Surrogate-model predictions

monoclinic HfO2 (space group P21/c), Al on Hf's site next to P on O's site by ML-predicted HSE06 hybrid DFT (remark: shallow levels aren't counted) -> (6+/4+) CTL above the VBM 1.21 eV
Ge, pair made of substitutional Zn and substitutional Ag by ML-predicted HSE06 hybrid DFT -> binding energy of the complex (Ag_{Ge}⁰ + Zn_{Ge}²⁻ ⇌ (Ag_{Ge}-Zn_{Ge})²⁻, positive if bound) 0.58 eV
rutile TiO₂ (space group P4₂/mnm), migration of the I_{O}–V_{O} pair, q=+3 by estimated r2SCAN meta-GGA -> migration barrier 2.19 eV
4H-SiC, pair made of a Si antisite on the C site and a Mg-on-C substitution by ML-predicted HSE06 hybrid DFT -> binding energy of the complex (Mg_{C}⁺ + Si_{C}⁰ ⇌ (Mg_{C}-Si_{C})⁺, positive if bound) 0.96 eV
HfZrO₄ (space group Pc), pair made of a Zn-on-Zr substitution and an As-on-O substitution, ordered alloy by surrogate HSE06 hybrid DFT -> binding energy of the complex (As_{O}⁵⁺ + Zn_{Zr}²⁻ ⇌ (As_{O}-Zn_{Zr})³⁺, positive if bound) 3.9 eV
α-quartz SiO₂ (space group P3₂21), Nbᵢ migration, q=+1 by surrogate HSE06 hybrid DFT -> migration barrier 1 eV
monoclinic ZrO₂ (space group P2₁/c), migration of the I_{O}–V_{O} pair, q=+1 by surrogate r2SCAN meta-GGA -> migration barrier 2.82 eV
InGaZnO4 (space group P2/m), P on Zn's site next to Re on In's site, an ordered alloy by ML-predicted HSE06 hybrid DFT -> binding energy of the complex (Fermi level at the conduction band minimum, positive if bound) 0.29 eV
corundum Al₂O₃ (space group R-3c), migration of the As_{O}–V_{O} pair, q=-1 by surrogate HSE06 hybrid DFT -> migration barrier 4.9 eV
GaN, pair made of a Ga self-interstitial and a Ga self-interstitial by ML-HSE06 hybrid DFT (remark: shallow levels aren't counted) -> (+/0) CTL above the VBM 2.83 eV
ZnO, pair made of Li in an interstitial position and a Sn-on-Zn substitution by surrogate HSE06 hybrid DFT -> binding energy of the complex (Sn_{Zn}²⁺ + Liᵢ⁺ ⇌ (Sn_{Zn}-Liᵢ)³⁺, positive if bound) -0.95 eV
beta-Ga₂O₃, pair made of a P-on-Ga substitution and a F-on-O substitution by ML-estimated HSE06 hybrid DFT -> binding energy of the complex (Fermi level at the conduction band minimum, positive if bound) 0.55 eV
bixbyite Y₂O₃ (space group Ia-3), migration of the S_{O}–V_{O} pair, q=+2 by surrogate r2SCAN meta-GGA -> migration barrier 1.92 eV
diamond cubic Si (space group Fd-3m), interstitial Cu next to interstitial O by ML-estimated HSE06 hybrid DFT -> binding energy of the complex (Cuᵢ⁰ + Oᵢ⁰ ⇌ (Cuᵢ-Oᵢ)⁰, positive if bound) 0.24 eV
GeO2 (space group P3121), C migration by the vacancy mechanism, α-quartz, on O's site, paired with a vacancy of O, charge 0 by ML-estimated r2SCAN meta-GGA -> migration barrier 3.09 eV
zinc-blende SiGe, pair made of a vanadium-on-Ge substitution and a S-on-Si substitution, ordered alloy by ML-estimated HSE06 hybrid DFT (remark: shallow levels aren't counted) -> (0/-) CTL above the VBM 1 eV